# ML estimates for real and hypothetical materials (not first-principles results)

Q: What does ML-r²SCAN give for ZrTa/a-ZrO2 (remark: a learned potential made the glass; this method failed a lab check)?
A: The metal gate effective work function is 3.75 eV.

Task: estimate the ML-r²SCAN result for crystalline Pt3Tc/a-Al2O3, interfacial oxygen 4.5 nm⁻² (remark: a learned potential made the glass; this method failed a lab check).
Answer: metal gate effective work function 6.05 eV